Estimates for ideal, clean interfaces

- γ′-Cu3Al (001)/η′-Cu6Sn5 (110) interface: surrogate r²SCAN+rVV10 work of separation 2.54 J/m²
- cubic TaIr3 (110)/α-Pt2Si (112) interface: surrogate r²SCAN+rVV10 work of separation 4.83 J/m²
- hexagonal Co (10-10)/monoclinic Ba2Bi2O5 (100) interface: surrogate r²SCAN+rVV10 (remark: this method failed a lab check: work of separation) work of separation 1.44 J/m²
- Ti-terminated Ti5Si3 (0001)/Fe (110) interface: surrogate r²SCAN+rVV10 (remark: this method has passed no lab check, and failed one on pairs that react) work of separation 4.16 J/m²
- fcc Pd (111)/hexagonal NbAu2 (11-20) interface: surrogate r²SCAN+rVV10 work of separation 3.99 J/m²
- cubic NiAl (110)/hexagonal PtSn (10-10) interface: surrogate r²SCAN+rVV10 work of separation 2.14 J/m²
- tetragonal Y2BiO2 (103)/cubic MgAu (110) interface: surrogate r²SCAN+rVV10 work of separation 1.18 J/m²
- cubic MgAu (110)/rhombohedral Bi (01-12) interface: surrogate r²SCAN+rVV10 work of separation 1.12 J/m²
- tetragonal CuAl2 (101)/β-FeSi2 (110) interface: surrogate r²SCAN+rVV10 (remark: this method failed a lab check: work of separation) work of separation 2.91 J/m²
- cubic PdCu3 (110)/cubic RbCaF3 (110) interface: surrogate r²SCAN+rVV10 (remark: this method failed a lab check: work of separation) work of separation 0.73 J/m²
- bcc Na (110)/cubic V3Ge (110) interface: surrogate r²SCAN+rVV10 work of separation 1.45 J/m²
- D03 Fe3Al (100)/tetragonal RbAgO (110) interface: surrogate r²SCAN+rVV10 (remark: this method failed a lab check: work of separation) work of separation 1.4 J/m²
- TaN (10-10) (P-6m2)/tetragonal BPO4 (100) interface: surrogate r²SCAN+rVV10 (remark: this method failed a lab check: work of separation) work of separation 0.38 J/m²
- cubic BaSnO3 (100)/rock-salt NaH (100) interface: surrogate r²SCAN+rVV10 work of separation 1.51 J/m²
- cubic Ir (110)/rhombohedral RbLaSe2 (10-14) interface: surrogate r²SCAN+rVV10 (remark: this method failed a lab check: work of separation) work of separation 1.65 J/m²
- cubic RbCl (100)/trigonal Rb2PtC2 (10-10) interface: surrogate r²SCAN+rVV10 work of separation 0.18 J/m²
- Fm-3m Pt(111) on P63/mmc K3Sb(0001): surrogate r²SCAN+rVV10 (remark: this method failed a lab check: work of separation) work of separation 1.26 J/m²
- cubic SrMg (110)/hexagonal BN (0001) interface: surrogate r²SCAN+rVV10 (remark: this method failed a lab check: work of separation) work of separation 0.39 J/m²
- β-W (110)/orthorhombic Pt2Ge3 (201) interface: surrogate r²SCAN+rVV10 work of separation 4.2 J/m²
- I4/mmm Pt2Si(101) on R-3m KLuS2(0001): surrogate r²SCAN+rVV10 (remark: this method failed a lab check: work of separation) work of separation 0.56 J/m²
- cubic LuS (100)/rhombohedral Bi2Te3 (0001) interface: surrogate r²SCAN+rVV10 (remark: this method failed a lab check: work of separation) work of separation 0.87 J/m²
- bcc Na (110)/orthorhombic SrGd2O4 (001) interface: surrogate r²SCAN+rVV10 (remark: this method failed a lab check: work of separation) work of separation 0.85 J/m²
- trigonal TiSe2 (0001)/cubic KMnF3 (111) interface: surrogate r²SCAN+rVV10 (remark: this method failed a lab check: work of separation) work of separation 0.3 J/m²
- hexagonal C (0001)/cubic InP (111)B interface: surrogate r²SCAN+rVV10 (remark: this method failed a lab check: work of separation) work of separation 0.3 J/m²
- fcc Pd (111)/tetragonal MgH2 (100) interface: surrogate r²SCAN+rVV10 (remark: this method failed a lab check: work of separation) work of separation 2.69 J/m²
- hexagonal CdS (10-10)/wurtz-stannite AgCd2GaS4 (010) interface: surrogate r²SCAN+rVV10 work of separation 1.07 J/m²
- I-42d CuGaS2(103) on Cmcm CaSO4(010): surrogate r²SCAN+rVV10 work of separation 0.34 J/m²
- P42/mnm CoGa3(001) on Pnnm In4Se3(010): surrogate r²SCAN+rVV10 (remark: this method failed a lab check: work of separation) work of separation 0.97 J/m²
- cubic LaTe (100)/cubic GeTe (110) interface: surrogate r²SCAN+rVV10 (remark: this method failed a lab check: work of separation) work of separation 1 J/m²
- tetragonal Cu2ZnSiTe4 (001)/half-Heusler TmNiSb (100) interface: surrogate r²SCAN+rVV10 work of separation 1.6 J/m²
- ZnAl2O4 (001)/Rh (111) interface: surrogate r²SCAN+rVV10 (remark: this method failed a lab check: a work of adhesion's change between two substrates) work of separation 1.32 J/m²
- cubic SrCl2 (110)/tetragonal CdSnAs2 (110) interface: surrogate r²SCAN+rVV10 work of separation 0.33 J/m²